# Properties predicted by machine learning for known or invented materials (not calculations)

We ran ML-r2SCAN meta-GGA on amorphous Zr64Al8B9Ni19 (remark: a learned potential made the glass) and found that its density ρ is 6.49 g/cm³.